Estimates, from a fitted model

Columns: ML-estimated Debye temperature [K]; ML-estimated volume per atom [Å³]; ML-estimated total thermal conductivity [W/(m K)]
YInPd4, 250 17.3 18.1
ScAsNi, 430 15.4 5.4
GaPt2Zr, 180 16.6 8.9
Ce3Y3Ag3As7, 250 24 1.49
Al3Sc0.33Zr0.67, 560 17.4 39.3
Tb3ZrSb5, 240 26 9.1
Zr0.15Mo0.85B2, 780 8.9 44.1
NaTl4Ge3, 130 26 13.4